ML-HSE06 gives PaRu5Al4 (space group P4/mmm) an estimated VBM–CBM gap of 0.00 eV.
ML-HSE06 predicts that C6H16O4SeSn (space group P-1) has an estimated VBM–CBM gap of 5.67 eV.
ML-HSE06 gives RbKNaBP2 (space group C2/m) an estimated VBM–CBM gap of 2.60 eV.
ML-HSE06 gives C10H8ClN3O4 (space group P21) an estimated VBM–CBM gap of 3.00 eV.
ML-HSE06 predicts that La3ThGa3Se8 (space group P4212) has an estimated VBM–CBM gap of 1.21 eV.
ML-HSE06 predicts that Sr₂ZrVO₆ (space group P2₁/c, #14) has an estimated VBM–CBM gap of 2.31 eV.
ML-HSE06 predicts that LiCoS₂ (space group P3̄m1, #164) has an estimated VBM–CBM gap of 2.04 eV.
ML-HSE06 gives YSnF₇ (space group P2₁/m, #11) an estimated VBM–CBM gap of 7.15 eV.
ML-HSE06 gives Al₂SnSe₄ (space group Cccm, #66) an estimated VBM–CBM gap of 2.32 eV.
ML-HSE06 predicts that FrK₄Br₅ (space group Immm, #71) has an estimated VBM–CBM gap of 5.34 eV.
ML-HSE06 predicts that CaPtSn2Si (space group I4mm) has an estimated VBM–CBM gap of 0.00 eV.
ML-HSE06 gives C₁₄H₁₃PO (space group P2₁, #4) an estimated VBM–CBM gap of 4.21 eV.
ML-HSE06 predicts that RhCd₁₂As₂₃ (space group P1, #1) has an estimated VBM–CBM gap of 0.67 eV.
ML-GW (G0W0 from HSE06) gives Y4MgS7 (space group C2/m) an estimated VBM–CBM gap of 2.42 eV.
ML-HSE06 gives HoMn3O6 (space group P6322) (remark: 4f levels left out) an estimated VBM–CBM gap of 2.91 eV.
ML-HSE06 gives Dy₂Y₂SnGeS₈ (space group P2₁/m, #11) (remark: 4f levels left out) an estimated VBM–CBM gap of 1.37 eV.
ML-HSE06 predicts that FePtTaO₆ (space group P4/n, #85) has an estimated VBM–CBM gap of 2.59 eV.
ML-HSE06 predicts that ZnAl₄Te₃ (space group P2/c, #13) has an estimated VBM–CBM gap of 0.00 eV.
ML-HSE06 gives HgSiS (space group Imm2, #44) an estimated VBM–CBM gap of 0.56 eV.
ML-HSE06 with spin-orbit coupling predicts that Ba3Te2S (space group P-3) has an estimated VBM–CBM gap of 2.28 eV.
ML-HSE06 gives NH₄AlGeO₄ (space group Pna2₁, #33) an estimated VBM–CBM gap of 5.89 eV.
ML-HSE06 gives Th₁₄H₂₄CuN₂O₁₀S₄ (space group P2₁, #4) an estimated VBM–CBM gap of 2.83 eV.
ML-PBE0 gives Ca2Nb2O7 (space group Fd-3m) an estimated VBM–CBM gap of 3.75 eV.
ML-HSE06 gives CuIn₂PSe₂ (space group Cc, #9) an estimated VBM–CBM gap of 0.80 eV.
ML-HSE06 predicts that SnV₄O₁₂ (space group C2, #5) has an estimated VBM–CBM gap of 4.08 eV.
ML-HSE06 gives NbIrAs (space group Pnma, #62) an estimated VBM–CBM gap of 0.00 eV.
ML-HSE06 predicts that Cu3Si2SnP9 (space group Fmm2) has an estimated VBM–CBM gap of 0.92 eV.
ML-HSE06 gives Mg₂InRuO₆ (space group P3̄m1, #164) an estimated VBM–CBM gap of 2.40 eV.
ML-HSE06 gives Ba₆Ge₃Te₁₁Mo (space group Immm, #71) an estimated VBM–CBM gap of 0.19 eV.
ML-DD-r2SCANH with spin-orbit coupling gives CsHf₇Ga₁₅O₃₇ (space group P1̄, #2) an estimated VBM–CBM gap of 6.47 eV.
ML-HSE06 gives HgMo₂(P₂O₇)₂ (space group P1̄, #2) an estimated VBM–CBM gap of 1.84 eV.
ML-HSE06 predicts that Tl₂BaNb₂O₇ (space group I4/mmm, #139) has an estimated VBM–CBM gap of 2.48 eV.